Machine-learning estimates for real and hypothetical materials (not calculations)

Calculations on Cs₃NaSc₄Te₆S₂ (P3m1) with ML-r2SCAN+rVV10 yield a highest phonon frequency of 319 cm-1.